Ir3Cu/amorphous alumina interface by ML-r2SCAN (remark: a learned potential made the glass) → W_sep (unrelaxed) 1.5 J/m2
AgAl(SO4)2 in C2/m by ML-r2SCAN → modulus of rigidity 31 GPa
KBiPd2O4 in P4/nmm by ML-r2SCAN → conduction-band effective mass 0.7 m_0
Mg2PBr in R-3m, (0001) surface by ML-r2SCAN+rVV10 → surface energy σ 0.4 J/m2
EuCu9S10 in Imm2 by ML-r2SCAN → predicted band gap 0.0 eV
Mg2ZnTe3(11-1) surface in Cc by ML-r2SCAN+rVV10 → surface energy σ 0.5 J/m2
CaH2As2O7 in C2/c by ML-r2SCAN (remark: without LO-TO splitting) → top zone-centre optical mode 3241 1/cm
Se-Ge-Si-Sb glass (29 at.% Ge, 17 at.% Si and 11 at.% Sb, balance Se) by an ML model of a learned potential → density 4.2 g/cc
Ca5Si2N6 in C2/m, N-site C by ML-r2SCAN with HSE06 band edges (remark: further charges may be stable) → (0/-) acceptor level above the valence band 1.4 eV
Ti2NiPt in Pm by ML-r2SCAN → bare plasma frequency ωpl 3.0 eV
CaIr2Si2 in P3_221 by ML-r2SCAN (remark: without LO-TO splitting) → top zone-centre optical mode 523 1/cm
HfSnO4 in I4_1/amd by an ML model of an optimally tuned hybrid with spin-orbit coupling → predicted band gap 5.0 eV